Si$_{5}$Pd$_{4}$W$_{6}$ (P-6m2), paired Si-on-W and W-on-Si antisites, charge: 0 | ML-r2SCAN | energy required to interchange two atoms on nearby lattice sites 1.72 eV
La$_{3}$AlTe$_{6}$ (Cmc2$_{1}$), neutral V$_{La}$ center, La-rich growth conditions | ML-r2SCAN | formation energy E$_{f}$ 6.67 eV
gallium nitride (11−20) (wurtzite structure)/CuAu (101) interface | ML-r²SCAN+rVV10 (remark: this method failed a lab check) | work of separation 1.59 J/m2
sodium antimonate/LaLu$_{0.25}$Al$_{0.75}$O$_{3}$ heterojunction on a (001) NaTa$_{0.5}$Sb$_{0.5}$O$_{3}$ substrate | an ML model of a dielectric-dependent hybrid+SOC (remark: this method failed a lab check) | ΔE$_{v}$ (first layer relative to the second layer) -1.18 eV